Ir4Si5(001) (P21/m)/CdSe(0001)B (P63mc) junction, fit 2 by ML-r2SCAN+rVV10 (remark: this method failed a lab check) -> interfacial work of separation 1.40 J m⁻²
La2O2Se(0001) (P-3m1)/WS2(0001) (P63/mmc) junction, fit 2 by ML-r2SCAN+rVV10 (remark: this method failed a lab check) -> interfacial work of separation 0.37 J m⁻²
Sr3GaN3(0001) (P63/m)/Gd2O3(110) (Ia-3) junction by ML-r2SCAN+rVV10 (remark: this method failed a lab check) -> interfacial work of separation 1.31 J m⁻²
SrNbO3(010) (Pnma)/CaO(100) (Fm-3m) junction by ML-r2SCAN+rVV10 (remark: this method failed a lab check) -> interfacial work of separation 1.58 J m⁻²
Pt(111) (Fm-3m)/TaB(010) (Cmcm) junction by ML-r2SCAN+rVV10 (remark: this method failed a lab check) -> interfacial work of separation 6.21 J m⁻²
MgAu(100) (Pm-3m)/NbO(100) (Pm-3m) junction by ML-r2SCAN+rVV10 (remark: this method failed a lab check) -> interfacial work of separation 2.82 J m⁻²
CoPt(100) (P4/mmm)/YGe(010) (Cmcm) junction by ML-r2SCAN+rVV10 (remark: this method failed a lab check) -> interfacial work of separation 3.87 J m⁻²
Au(111) (Fm-3m)/Nb2C(100) (Pnma) junction by ML-r2SCAN+rVV10 (remark: this method failed a lab check) -> interfacial work of separation 3.30 J m⁻²
InP(110) (F-43m)/BeTe(100) (F-43m) junction by ML-r2SCAN+rVV10 (remark: this method failed a lab check) -> interfacial work of separation 0.85 J m⁻²
I41md NbAs(001) on I-42m Cu2ZnSiTe4(001) by ML-r2SCAN+rVV10 (remark: this method failed a lab check) -> interfacial work of separation 2.45 J m⁻²
Cu2MgSiSe4(010) (Pmn21)/SrCaSi(001) (Pnma) junction by ML-r2SCAN+rVV10 (remark: this method failed a lab check) -> interfacial work of separation 1.02 J m⁻²
Cu2CdSiTe4(001) (I-42m)/BaAgP(10-10) (P63/mmc) junction by ML-r2SCAN+rVV10 (remark: this method failed a lab check) -> interfacial work of separation 0.77 J m⁻²
Hf3Ge2(110) (P4/mbm)/RbN3(001) (I4/mcm) junction by ML-r2SCAN+rVV10 (remark: this method failed a lab check) -> interfacial work of separation 2.26 J m⁻²
ScN(100) (Fm-3m)/TlBiTe2(10-14) (R-3m) junction by ML-r2SCAN+rVV10 (remark: this method failed a lab check) -> interfacial work of separation 0.60 J m⁻²
Ga2AsP(100) (P-4m2) [zincblende (110)]/Cu2ZnGeSe4(001) (I-42m) junction by ML-r2SCAN+rVV10 (remark: this method failed a lab check) -> interfacial work of separation 0.56 J m⁻²
P4/mmm MnPd(001) on P-3m1 ZrS2(0001) by ML-r2SCAN+rVV10 (remark: this method failed a lab check) -> interfacial work of separation 1.46 J m⁻²
MgSiN2(010) (Pna21)/PbTiO3(100) (P4mm) junction by ML-r2SCAN+rVV10 (remark: this method failed a lab check) -> interfacial work of separation 2.74 J m⁻²
Fm-3m LiI(100) on R-3m KDyS2(0001), fit 2 by ML-r2SCAN+rVV10 (remark: this method failed a lab check) -> interfacial work of separation 0.16 J m⁻²
SrGeO3(11-1) (C2/c)/MgBr2(0001) (P-3m1) junction by ML-r2SCAN+rVV10 (remark: this method failed a lab check) -> interfacial work of separation 0.24 J m⁻²
CoAl(111) (Pm-3m)/Hf(0001) (P63/mmc) junction, fit 3 by ML-r2SCAN+rVV10 (remark: this method failed a lab check) -> interfacial work of separation 5.07 J m⁻²
Amm2 La4O4Se3(010) on R3m MoS2(0001) by ML-r2SCAN+rVV10 (remark: this method failed a lab check) -> interfacial work of separation 0.44 J m⁻²
WSi2(110) (I4/mmm)/Pa(110) (I4/mmm) junction by ML-r2SCAN+rVV10 (remark: this method failed a lab check) -> interfacial work of separation 3.98 J m⁻²
P4/nmm Bi2OS2(001) on R3m BaTiO3(11-20) by ML-r2SCAN+rVV10 (remark: this method failed a lab check) -> interfacial work of separation 0.61 J m⁻²
NdOCl(001) (P4/nmm)/CoAsS(010) (Pca21) junction by ML-r2SCAN+rVV10 (remark: this method failed a lab check) -> interfacial work of separation 0.52 J m⁻²
TiIr3(100) (Pm-3m)/TaN(100) (Fm-3m) junction by ML-r2SCAN+rVV10 (remark: this method failed a lab check) -> interfacial work of separation 4.30 J m⁻²
Sc4C3(100) (I-43d)/RuSb2(110) (Pnnm) junction by ML-r2SCAN+rVV10 (remark: this method failed a lab check) -> interfacial work of separation 2.06 J m⁻²
Pt(100) (Fm-3m)/Tl(0001) (P63/mmc) junction, fit 3 by ML-r2SCAN+rVV10 (remark: this method failed a lab check) -> interfacial work of separation 2.90 J m⁻²
Pm-3n Nb3Pt(110) on P63mc BeO(11-20) by ML-r2SCAN+rVV10 (remark: this method failed a lab check) -> interfacial work of separation 1.47 J m⁻²
MgBr2(0001) (P-3m1)/BeS(111)B (F-43m) junction, fit 2 by ML-r2SCAN+rVV10 (remark: this method failed a lab check) -> interfacial work of separation 0.24 J m⁻²
Pr(0001) (P63/mmc)/BN(0001) (P63/mmc) junction by ML-r2SCAN+rVV10 (remark: this method failed a lab check) -> interfacial work of separation 0.49 J m⁻²
Fm-3m Li3Sb(100) on Fm-3m ThN(111) by ML-r2SCAN+rVV10 (remark: this method failed a lab check) -> interfacial work of separation 1.63 J m⁻²
Ag(100) (Fm-3m)/KMgF3(100) (Pm-3m) junction by ML-r2SCAN+rVV10 (remark: this method failed a lab check) -> interfacial work of separation 0.50 J m⁻²